{"compound": "monoclinic Li3Ni(CO3)(AsO4)", "space_group": "P21/m", "method": "ML-r2SCAN+U shifted to the HSE06 gap", "Abbe number": 53.2}
{"compound": "tetragonal Zr14Cu10Sb21P", "space_group": "P4/mmm", "method": "ML-DFT-r2SCAN", "unscreened plasma energy of free electrons [eV]": 3.33}